# A fitted model's guesses for known or invented materials (not simulated directly)

At the ML-DFT-HSE06 level, Mg vacancy in MgZnSe2 [P-4m2] (remark: further charges may be stable) shows an E(0/-1) - E_VBM of 1.1 eV.
According to ML-r2SCAN with HSE06 band edges, a sulfur-for-fluorine substitution in F₂Mg [Pbcn] (remark: further charges may be stable) has an E(0/-1) - E_VBM of 5.8 eV.
According to ML-r2SCAN+rVV10 with HSE06 band edges, a lithium-for-tin substitution in FO₃PSn [P2₁/c] (remark: further charges may be stable) has an E(0/-1) - E_VBM of 1.3 eV.
According to ML-r2SCAN+rVV10 with HSE06 band edges, a nitrogen-for-bismuth substitution in Bi₂S₃ [P1̄] (remark: further charges may be stable) has an E(0/-1) - E_VBM of 1.3 eV.